Surrogate-model predictions

Task: estimate the ML-DFT-HSE06 result for the carbon-beryllium pair (C_Al–Be_i) in α-Al2O3 (remark: shallow levels aren't counted).
Answer: (−3/−2) defect level below the bottom of the conduction band 1.43 eV